Surrogate-model predictions

{"formula": "trigonal TiS₂ (0001) deposited on wolframite-type ZnWO₄ (110)", "xc": "ML-estimated r2SCAN+rVV10", "interfacial work of separation [J m⁻²]": 0.36}
{"formula": "α-Li₂O (111) deposited on zinc-blende BN (111)B", "xc": "ML-estimated r2SCAN+rVV10", "interfacial work of separation [J m⁻²]": 2.5}
{"formula": "face-centered cubic Pt (111) deposited on zircon TbVO₄ (100)", "xc": "ML-estimated r2SCAN+rVV10", "remark": "this method failed a lab check: work of separation", "interfacial work of separation [J m⁻²]": 0.94}
{"formula": "film of CoAl (110) on RuO₂ (101)", "xc": "ML-estimated r2SCAN+rVV10", "remark": "this method has passed no lab check, and failed one on pairs that react", "interfacial work of separation [J m⁻²]": 3.17}